Estimated by a model fitted to DFT

At the surrogate HSE06 level, the 1NN complex of an interstitial N atom with an interstitial Ni atom in silicon (remark: shallow levels aren't counted) shows a E(+1/0) − E_VBM of 0.5 eV.
At the surrogate HSE06 level, O occupying one N site adjacent to La occupying one Si site in β-Si3N4 shows an energy released by the reaction La_Si(-1) + O_N(-1) → La_Si–O_N(-2) of 0.6 eV.
At the surrogate HSE06 level, a nearest-neighbor pair of a Ni interstitial and a Na_C substitution in 4H-SiC shows a binding energy (positive if they attract) (Na_C(+1) + Ni_i(+1) → Na_C–Ni_i(+2)) of 1.31 eV.
According to estimated HSE06, Ni on In's site next to interstitial F in zinc-blende InP (remark: shallow levels aren't counted) has a position of the 0/-1 level above the VBM of 0.76 eV.
At the ML-HSE06 level, the first-neighbour pair formed by S at a site normally held by O and one Sr atom in place of a host Al atom in alpha-Al2O3 shows a defect-pair binding energy for S_O(0) + Sr_Al(-1) → S_O–Sr_Al(-1) of 0.28 eV.
At the ML-HSE06 level, Zn at a site normally held by La and a single Ta atom replacing La side by side in hexagonal La2O3 (remark: shallow levels aren't counted) shows a E(+3/+2) − E_VBM of 0.62 eV.
According to estimated HSE06, interstitial Be [+2] in ZnSe in F-43m (zinc-blende) has an activation energy for migration of 0.72 eV.
According to ML-estimated HSE06, Cd substituting for Hf paired with N in place of one O atom in HfZrO4 in Pc (an ordered alloy) has a fixed-charge binding energy for Cd_Hf(-2) + N_O(+1) → Cd_Hf–N_O(-1) of 0.87 eV.